Values estimated by a neural network for possibly hypothetical materials (not simulated directly):

With ML-r2SCAN meta-GGA, we obtain for a PtIn2 contact on boron arsenide (001) an interface energy of 0.91 J/m².

With ML-r2SCAN meta-GGA, we obtain for AuCu3 on CdS(000-1) an interface energy of 0.76 J/m².